Within ML-r2SCAN, a neutral N vacancy defect in CsRbHf₈N₂O₁₄ [I4/mmm, tetragonal] (N-rich growth conditions) is found to have a formation enthalpy of 4.9 eV.